| Compound | Symmetry | Case | Functional | Remark | Result |
|---|---|---|---|---|---|
| Ba3YSb3 (barium yttrium antimonide) | P2_13 | - | ML-r2SCAN+rVV10 | - | effective mass of electrons 1.47 mₑ |
| amorphous (SiO2)0.66(HfO2)0.34 | - | - | ML-r2SCAN+rVV10 | a learned potential made the glass | modulus of elasticity 76 GPa |
| CuGe3LiSb3Sm6 | P-43m | - | ML-r2SCAN meta-GGA | - | enthalpy of formation -0.98 eV atom⁻¹ |
| Nb6Mo3PtLa2 | P42/mmc | (001) surface | ML-r2SCAN meta-GGA | - | work function Φ 2.60 eV |
| osmium(0001) bonded to niobium pentoxide (110) (B-type pentoxide type) | - | - | ML-r2SCAN+rVV10 with HSE06 band edges | - | n-type barrier height 1.20 eV |
| Na solute in Rh at 600 K | - | - | ML-r2SCAN meta-GGA | - | GB segregation free energy -0.75 eV |
| CNTh2 | R-3m | (10-11) slab | ML-r2SCAN+rVV10 | - | work function Φ 2.76 eV |
| Pr6OsO12 | R-3 | - | ML-r2SCAN meta-GGA | - | hole effective mass m_h* 9.2 mₑ |
| junction between β-Al0.5Ga1.5O3 and β-Al1.25Ga0.75O3 on β-Al0.5Ga1.5O3(−201) | - | - | an ML model of a dielectric-dependent hybrid with spin–orbit coupling | this method failed a lab check | ΔE_v (β-Al0.5Ga1.5O3 relative to β-Al1.25Ga0.75O3) 0.26 eV |
| LiMgAlSe3 (lithium magnesium aluminum selenide) | P2_1 | - | ML-r2SCAN+rVV10 | - | lattice contribution to the thermal conductivity at 300 K (directional average, single isotope per element, r2SCAN + BTE) 8.2 W/m·K |
| K9I2Br4Cl3 | P-4 | - | ML-HSE06 hybrid DFT | - | estimated E_gap 5.18 eV |
| R-3 In6WO12(11-20) on I4/mmm Cs2HgO2(110) | - | - | ML-r2SCAN+rVV10 with HSE06 band edges | - | ΔE_v (In6WO12 relative to Cs2HgO2) -0.68 eV |
| amorphous Si61Sr24La15 oxide | - | - | ML-r2SCAN meta-GGA | a learned potential made the glass | formation energy per atom (ΔE_f) -3.17 eV atom⁻¹ |
| Mo-Mn-Ni compound Mo2Mn3Ni | P6_3/mmc | (20-21) slab | ML-r2SCAN meta-GGA | - | work function Φ 4.24 eV |
| TiGa2Al2 | Cmcm | - | ML-r2SCAN meta-GGA | - | shear modulus of elasticity 69 GPa |
| P-6m2 tantalum nitride (10-10)/C2/c lutetium niobate (010) junction | - | - | ML-r2SCAN+rVV10 | this method failed a lab check | work of interfacial separation 0.95 J m-2 |